Machine-learning estimates, not calculations

RuGa2(001)/Te4O9(0001) / ML-predicted r2SCAN+rVV10 / work per unit area to separate the interface into two free surfaces 1.1 J/m2
Li(110)/TiAl(001) / ML-predicted r2SCAN+rVV10 / work per unit area to separate the interface into two free surfaces 2.26 J/m2
Cmce Ba2PdF6(100) on P4/nmm TmOI(001) / ML-predicted r2SCAN+rVV10 / work per unit area to separate the interface into two free surfaces 0.17 J/m2
P63/mmc Ti3Al(0001) on Fm-3m YH2(111) / ML-predicted r2SCAN+rVV10 / work per unit area to separate the interface into two free surfaces 2.31 J/m2
MoSe2(0001)/BiNbO4(010) / ML-predicted r2SCAN+rVV10 / work per unit area to separate the interface into two free surfaces 0.27 J/m2
PbS(111)/CaCd2Sb2(0001) / ML-predicted r2SCAN+rVV10 / work per unit area to separate the interface into two free surfaces 0.47 J/m2
YbPd(110)/trigonal SiO2(10-11) / ML-predicted r2SCAN+rVV10 (remark: this method failed a lab check: work of separation) / work per unit area to separate the interface into two free surfaces 2.85 J/m2
Zr5Te4(110)/Sr2ZnN2(001) / ML-predicted r2SCAN+rVV10 (remark: this method failed a lab check: work of separation) / work per unit area to separate the interface into two free surfaces 1.2 J/m2